Task: estimate the ML-r2SCAN shifted to the HSE06 gap result for Li<sub>3</sub>TaSe<sub>4</sub> in C2/m.
Answer: Abbe no. 6.9

Task: estimate the ML-r2SCAN+rVV10 shifted to the HSE06 gap result for Cs2RbScI6 in Fm-3m.
Answer: Abbe no. 15.3

Task: estimate the ML-r2SCAN shifted to the HSE06 gap result for Sc₇ErO₁₂ in P-1, no. 2.
Answer: Abbe no. 42.2

Task: estimate the ML-r2SCAN shifted to the HSE06 gap result for Li<sub>3</sub>FS in Pm-3m.
Answer: Abbe no. 29.6

Task: estimate the ML-r2SCAN+rVV10 shifted to the HSE06 gap result for HfGe2O6 in P-31m.
Answer: Abbe no. 52.3

Q: What does ML-r2SCAN shifted to the HSE06 gap give for NaTlCaLu<sub>4</sub>O<sub>8</sub> in P2/c?
A: The Abbe no. is 24.7.

Q: What does ML-r2SCAN shifted to the HSE06 gap give for LiTa3FePbO10 in C2/m?
A: The Abbe no. is 19.0.

Task: estimate the ML-r2SCAN shifted to the HSE06 gap result for CS<sub>2</sub>O<sub>7</sub> in P-1.
Answer: Abbe no. 56.2

Q: What does ML-r2SCAN+rVV10 shifted to the HSE06 gap give for GeHfCl<sub>6</sub> in P-31c?
A: The Abbe no. is 19.4.

Q: What does ML-r2SCAN shifted to the HSE06 gap + spin-orbit coupling give for PbSc<sub>2</sub>Br<sub>8</sub> in C2/m?
A: The Abbe no. is 14.3.

Task: estimate the ML-r2SCAN+U shifted to the HSE06 gap result for LiScCoWO<sub>6</sub> in P2<sub>1</sub>.
Answer: Abbe no. 21.1

Task: estimate the ML-r2SCAN+rVV10 shifted to the HSE06 gap result for SrAgBr<sub>2</sub>Cl in P2<sub>1</sub>/m.
Answer: Abbe no. 28.4

Task: estimate the ML-r2SCAN shifted to the HSE06 gap result for Sr₄NdNb₂BiO₁₂ in P1, triclinic.
Answer: Abbe no. 22.3

Q: What does ML-r2SCAN+rVV10 shifted to the HSE06 gap give for C<sub>17</sub>H<sub>8</sub>Br<sub>2</sub>O<sub>3</sub> in C2/c?
A: The Abbe no. is 10.0.

Task: estimate the ML-r2SCAN+rVV10 shifted to the HSE06 gap result for C3BiH9 in P-1.
Answer: Abbe no. 22.6

Task: estimate the ML-r2SCAN shifted to the HSE06 gap result for K<sub>2</sub>Fe<sub>2</sub>TiO<sub>6</sub> in C222<sub>1</sub>.
Answer: Abbe no. 20.5

Task: estimate the ML-r2SCAN shifted to the HSE06 gap result for Ca<sub>3</sub>GeSi<sub>2</sub>O<sub>9</sub> in P-1.
Answer: Abbe no. 63

Q: What does ML-r2SCAN+U shifted to the HSE06 gap give for Ca2CrSbO6 in P321?
A: The Abbe no. is 38.4.

Task: estimate the ML-r2SCAN shifted to the HSE06 gap result for AlGa<sub>4</sub>B<sub>3</sub>O<sub>12</sub> in P6<sub>3</sub>mc.
Answer: Abbe no. 70

Q: What does ML-r2SCAN+rVV10 shifted to the HSE06 gap give for CH<sub>4</sub>FMgK<sub>3</sub>O<sub>7</sub>P<sub>2</sub> in P2<sub>1</sub>/m?
A: The Abbe no. is 78.

Task: estimate the ML-r2SCAN+rVV10 shifted to the HSE06 gap result for SnNbF<sub>6</sub> in P2<sub>1</sub>/c.
Answer: Abbe no. 23.8

Task: estimate the ML-r2SCAN+U+rVV10 shifted to the HSE06 gap result for Ag2CaSnCl6 in C2/m.
Answer: Abbe no. 20.4

Task: estimate the ML-r2SCAN+U+rVV10 shifted to the HSE06 gap result for ScUNb<sub>7</sub>InH<sub>6</sub>Br<sub>18</sub> in R-3.
Answer: Abbe no. 7.9

Q: What does ML-r2SCAN+rVV10 shifted to the HSE06 gap give for Sn<sub>2</sub>H<sub>5</sub>O<sub>6</sub>As in P2<sub>1</sub>/c?
A: The Abbe no. is 24.2.